ML-r²SCAN gives cubic AuRu4Ti [F-43m] a sunlight absorbed by an opaque piece of 27.6 %.